Learned estimates of DFT results for real and hypothetical materials (not calculations).

formula, symmetry, theory, result
KInGaCuS₃, Immm, ML-r²SCANh, electronic permittivity 5.70
Tl3Se2SO3, I4/mmm, ML-DFT (r2SCAN), electronic permittivity by r2SCAN 6.31